# Surrogate-model predictions for real and hypothetical materials (not calculations)

ML-r2SCAN+rVV10 gives Cu2 In1 S4 V1 (space group #40) a mean electron mass of 3.8 m_e.
ML-r2SCAN+rVV10 gives HfSe2S (space group P-1) a mean electron mass of 0.38 m_e.
ML-r2SCAN+U predicts that O5 Ti2 Zr1 (space group #15) has a mean electron mass of 2.45 m_e.
ML-r2SCAN+rVV10 gives Cs2SiSe2S (space group P1) a mean electron mass of 1.33 m_e.